# ML estimates for possibly hypothetical materials

| compound | system | method | heat of solution from its element [eV] |
|---|---|---|---|
| gamma-Ni | isolated Co solute atom | ML-DFT (r2SCAN) | -0.01 |